| crystal | space group | case | functional | remark | result |
|---|---|---|---|---|---|
| amorphous Si0.8Sn0.2O2 on GaN | - | - | ML-r2SCAN with hybrid band edges | a learned potential made the glass; this method failed a lab check | conduction band discontinuity (Si$_{0.8}$Sn$_{0.2}$O$_2$ relative to GaN) 1.66 eV |
| Ni$_9$Al$_2$Si | No. 123 | (100) slab | ML-DFT (PBEsol) | - | surface energy σ 2.58 J/m² |
| tetragonal AlGaAs$_2$(001) [zincblende (100)]/hexagonal ZnO(11$\bar{2}$0) heterointerface | - | - | ML-r2SCAN+rVV10 with HSE06 band edges | - | ΔE$_v$ (AlGaAs$_2$ relative to ZnO) 1.78 eV |
| GaAsSb (Sb fraction 0.125)/MgSSe (Se fraction 0.5) heterojunction grown on InP(001) | - | - | ML-HSE06+SOC | this method failed a lab check | ΔE$_v$ (GaAs$_{0.875}$Sb$_{0.125}$ relative to MgS$_{0.5}$Se$_{0.5}$) 2.23 eV |
| double-layer CrAgP$_2$S$_6$ | - | - | ML-r2SCAN+rVV10 | this method failed a lab check | reversible work of separation per unit interface area 0.252 J/m² |
| Ga2IrPt | P21/m | - | ML-DFT (r2SCAN) | - | B$_0$ 184 GPa |
| TeO$_2$(100) (paratellurite structure) with a V(110) overlayer | - | - | ML-r2SCAN+rVV10 with HSE06 band edges | - | Schottky barrier to the conduction band 1.65 eV |
| Pd$_2$PtCu$_5$ | No. 55 | - | ML-DFT (r2SCAN) | - | Drude plasma energy ħΩ_p 5.40 eV |
| melt-quenched amorphous ZnZrWO$_x$ (Zn:Zr:W = 49:28:23) | - | - | ML-DFT (r2SCAN) | a learned potential made the glass | dielectric constant κ (static) 16.4 |
| Cs$_2$Ga(HPO$_3$)$_2$F | No. 164 | - | ML-hybrid DFT (HSE06) | - | predicted energy gap 6.75 eV |
| CsP$_3$O$_8$ | No. 11 | - | ML-r2SCAN+rVV10 | - | isotope-pure κ$_{ph}$ at room temperature, averaged over directions (BTE, r2SCAN) 1.24 W/mK |
| TaNi2Ga on GaN(000-1) | - | - | ML-DFT (r2SCAN) | - | areal energy density of the interface 1.48 J/m² |
| melt-quenched amorphous W–Co–B (45 at.% W, 13 at.% Co and 42 at.% B) | - | - | ML-DFT (r2SCAN) | a learned potential made the glass | mass per unit volume 14.31 g/cm^3 |
| Ge(SeO$_3$)$_2$ | No. 205 | germanium-site aluminum | ML-DD-RSH-CAM | further charges may be stable | ε(1+/0) − E$_v$ 1.19 eV |
| orthorhombic GeAsSe(001) covered by orthorhombic NiGe(011) | - | - | ML-r2SCAN+rVV10 with HSE06 band edges | this method failed a lab check | Schottky barrier to the conduction band 0.75 eV |
| TiNiB3 | Cmcm | - | ML-DFT (r2SCAN) | - | G 194 GPa |
| PdSeO$_3$ | No. 12 | oxygen-site fluorine | ML-DD-RSH-CAM | further charges may be stable | ε(1+/0) − E$_v$ 2.20 eV |
| Ca$_6$PtAg | No. 38 | - | ML-DFT (r2SCAN) | - | E$_{form}$ -0.36 eV per atom |
| Ce$_2$RhAg | No. 225 | (110) slab | ML-DFT (r2SCAN) | - | work function Φ 2.86 eV |
| matlockite-type NdOCl(001)/cubic NaCl(100) heterointerface | - | - | ML-r2SCAN+rVV10 with HSE06 band edges | 4f levels left out | ΔE$_v$ (NdOCl relative to NaCl) 0.21 eV |
| AgAuSe | No. 63 | - | ML-r2SCAN+rVV10 | without LO-TO splitting | ω$_{max}$(Γ) 225 cm^-1 |
| cubic ScN(100) covered by orthorhombic SrZrO$_3$(101) | - | - | ML-r2SCAN+rVV10 | this method failed a lab check | work of separation (WoS) 2.07 J/m² |
| Pm-3m NiAl(110) on P4/nmm LaSF(001), fit 2 | - | - | ML-r2SCAN+rVV10 with HSE06 band edges | this method failed a lab check | Schottky barrier to the conduction band -0.17 eV |
| monolayer SnO on NiSi2(111) | - | - | ML-r2SCAN+rVV10 | - | unrelaxed work of separation W$_{sep}$ 0.86 J/m² |
| C$_{28}$H$_{18}$N$_6$O$_{10}$Y$_2$ | No. 2 | - | ML-r2SCAN+rVV10 | - | predicted energy gap 2.89 eV |
| ZrMg | No. 194 | - | ML-DFT (r2SCAN) | - | electrical resistivity at 300 K 41.4 μΩ-cm |
| La2Cu2O5 | Pna21 | - | ML-r2SCAN+U and HSE06 | - | low-frequency dielectric constant 16.3 |
| double-layer ZrBr | - | - | ML-r2SCAN+rVV10 | this method failed a lab check | reversible work of separation per unit interface area 0.277 J/m² |
| BaRuVO$_6$ | No. 149 | ruthenium-site samarium | ML-r2SCAN with HSE06 band edges | further charges may be stable; 4f levels left out | acceptor ionization energy (0/1−) 0.83 eV |
| MgZrPt$_4$Bi$_2$ | No. 187 | - | ML-DFT (r2SCAN) | - | G 38.8 GPa |
| SnSi$_2$O$_6$ | No. 15 | (110) slab, from the bulk band edges | ML-DFT (r2SCAN) | - | ionization potential 7.65 eV |
| amorphous Sb13As16Se36Te35 | - | - | ML-r2SCAN+D3 | a learned potential made the glass | predicted bandgap without tail states 1.13 eV |